ML estimates for possibly hypothetical materials:

rhombohedral LiNbO₃ (R3c, No. 161) | ML-r2SCAN meta-GGA | mean linear thermal expansion at 300 K 13 ppm/K